Estimates from a network trained on simulations for real and hypothetical materials:

Calculations on the point defect Ba(Rb) in VAuRb2S4 in Fddd, orthorhombic (at the allowed chemical potentials that minimize its formation energy) with ML-r2SCAN+rVV10 with HSE06 band edges (remark: further charges may be stable) yield a ΔH_f (E_F = E_VBM + E_g/2) of 0.6 eV.

Calculations on the point defect K(Ba) in Ba3BO3As in P63/mmc, hexagonal (at the allowed chemical potentials that minimize its formation energy) with ML-r2SCAN with HSE06 band edges (remark: further charges may be stable) yield a ΔH_f (E_F = E_VBM + E_g/2) of -0.3 eV.